According to ML-r2SCAN+rVV10 with HSE06 band edges, Fd3̄m YIr₂(100) on top of Fm3̄m MgS(100) (remark: this method failed a lab check) has an electron barrier of 1.28 eV.
At the ML-r2SCAN level, the (321) surface of Fe3Co4Al (Im-3m) shows a surface energy of 2.88 J/m².
At the ML-r2SCAN level, CaTh₂TiCu₅Bi₅ (#166) shows a predicted band gap of 0.00 eV.
At the ML-r2SCAN with hybrid band edges level, Si covered by a-Al₀.₅Ti₀.₅O₁.₀₇N₀.₄₆ (remark: a learned potential made the glass; this method failed a lab check) shows an electron barrier of 0.17 eV.
At the ML-r2SCAN level, melt-quenched amorphous Si₀.₅₄Al₀.₄₆OxNy (N/(N+O) = 0.37) (remark: a learned potential made the glass) shows a formation energy of -2.24 eV/atom.
At the ML-r2SCAN level, TaPt₃ on CdSe(0001̄) shows an interface energy of 1.23 J/m².
According to ML-r2SCAN+rVV10 with HSE06 band edges, Fm-3m Rh(110) on F-43m LiAlSi(110) (remark: this method failed a lab check) has an electron barrier of 0.29 eV.
At the ML-r2SCAN+U level, the (42-3) surface of BaCoTeO6 (C2) (from the bulk band edges) shows an ionization potential of 6.41 eV.
At the ML-r2SCAN level, CoSi₂ on c-BN(001) shows an interface energy of 3.69 J/m².
According to ML-r2SCAN+rVV10 with HSE06 band edges, the Ta(110)–scheelite-type CaWO₄(112) interface has an electron barrier of 1.12 eV.
According to ML-r2SCAN, KSr₄In₃Cu₄Si₈ (#10) has a plasma frequency of 3.18 eV.
At the ML-r2SCAN level, melt-quenched amorphous Al₂O₃-Nb₂O₅-TiO₂ (36.1 mol% TiO₂ and 18.9 mol% Nb₂O₅, balance Al₂O₃) (remark: a learned potential made the glass) shows a static dielectric constant of 15.6.